Properties predicted by machine learning for possibly hypothetical materials (not simulated directly):

We ran ML-r2SCAN on YTiAs (I4/mmm) and found that its longitudinal sound velocity is 5.63 km s⁻¹.